A fitted model's guesses for known or invented materials

* Bi2Mn2Ba (P-3m1): ML-r2SCAN+rVV10 (remark: without LO-TO splitting) maximum zone-center phonon frequency (no LO-TO splitting) 174 1/cm